Estimates, from a fitted model

# ML-estimated Debye temperature Θ_D [K]; ML-estimated linear coefficient of thermal expansion [10⁻⁶/K]
LaGa4CoSi2 (No. 123) 371, 13.3
Mn2.15Ir4.7Ga0.3B2 320, 9.2
RbMo5 277, 9.8
As1.92Fe1.7NaSc0.08 241, 23.4
LaGa2H3 389, 17.1
copper(I) fluoride 233, 10.0
Mn3Pb (No. 225) 235, 18.5
Ca2Si3Pt 369, 12.3
Ba2S (Pn-3m) 146, 23.4
Tb3Mo5Ru14 307, 8.2
SmSnGe 256, 14.3
SrSi3 414, 13.5
Zr2Co3As5 (No. 72) 359, 11.9
Rh0.79Fe0.21 428, 9.2
Mg0.95Si0.05 405, 23.8
TaO0.8S1.2 256, 9.1
CaTi4Zn3O12 613, 10.4
OClF (No. 11) 173, 36.7
FePb2ClO6 217, 19.3
Pt5SbP (No. 123) 203, 10.7
HoMgPt2 222, 13.0
LaGaPO 320, 11.9
V5NiGe2 504, 10.2
In2Pd3 235, 15.6